Machine-learning estimates (not simulated directly).

[ML-r²SCAN with HSE06 band edges] lutetium niobate (LuNbO4) [P2/c], substitutional chlorine on the oxygen site (remark: further charges may be stable): donor level (+/0) above Ev = 3.92 eV